A fitted model's guesses for known or invented materials (not calculations):

Q: What does ML-HSE06 give for monoclinic ordered FrK0.125Rb0.875NaSb [C2/m]?
A: The predicted band gap is 0.93 eV.

Q: What does ML-r2SCAN give for rhombohedral Ra2Mn(BO3)2 [R-3m]?
A: The average electron effective mass is 0.45 m₀.

Q: What does ML-r²SCAN+U and HSE06 give for monoclinic SmTa6Mo4O24 [C2]?
A: The optical permittivity ε_opt is 5.77.

Q: What does ML-r2SCAN give for a crystalline WZr electrode on a-ZrO2 (remark: a learned potential made the glass; this method failed a lab check)?
A: The effective work function of the metal on the dielectric is 3.65 eV.

Q: What does ML-r2SCAN give for the (001) face of orthorhombic CeY2O4 [Cmcm]?
A: The specific surface energy is 1.05 J m-2.

Q: What does an ML model of a learned potential give for amorphous As31Ge21Te41S7?
A: The density ρ is 4.94 g/cc.

Q: What does ML-PBEsol give for tetragonal yttrium disilicide (YSi2) [I4/mmm]?
A: The formation energy per atom is -0.49 eV/atom.

Task: estimate the ML-r2SCAN result for orthorhombic Zr6FeRh5 [Cmmm] (remark: without LO-TO splitting).
Answer: highest optical phonon frequency at Γ 225 cm-1

Q: What does ML-HSE06 give for Se on Ba's site in BaSrIn2Se5 [Pbca] (remark: further charges may be stable)?
A: The (+/0) donor level above the valence band is 0.42 eV.

Task: estimate the ML-r²SCAN+rVV10 result for monoclinic Sn6Se5S [C2/m].
Answer: incompressibility 55 GPa

Q: What does ML-r2SCAN give for the (110) face of tetragonal SrSiP2 [I-42d] (from the bulk band edges)?
A: The ionization potential (IP) is 4.06 eV.

Task: estimate the ML-r2SCAN result for tetragonal ferric arsenate (FeAsO4) [I41/amd].
Answer: static εr 18.0